These calculated values have been blurred a little, so none is exact

| Formula | Space group | System | Theory | Remark | Result |
|---|---|---|---|---|---|
| HfO2 | Pca21 | Ta on Hf's site next to Zr on Hf's site | approximate HSE | - | transition level above valence band (-1/-3) 5.66 eV |
| HfZrO4 | Pc | Sr on Hf's site, an ordered alloy | approximate HSE | - | transition level above valence band (0/-2) 1.9 eV |
| hexagonal lanthanum oxide | No. 164 | Y_La–Y_La | approximate HSE | - | transition level above valence band (0/-1) 5.19 eV |
| rutile titanium dioxide | - | Nb_Ti–H_i | approximate HSE | sensitive to the host's soft mode | transition level above valence band (+2/0) 3.36 eV |
| beta-gallium oxide | No. 12 | Zr_Ga–Vac_Ga | approximate HSE | the host may rearrange around Zr_Ga–v_Ga(+1); Zr_Ga–v_Ga can rearrange into a lower defect | transition level above valence band (+1/0) 1.38 eV |
| zincblende gallium arsenide | - | N_As–Vac_As | approximate HSE | N_As–v_As(-3) can rearrange into a lower defect; N_As–v_As can rearrange into a lower defect; at or just beyond a band edge in HSE06 | transition level above valence band (-1/-3) 1.4 eV |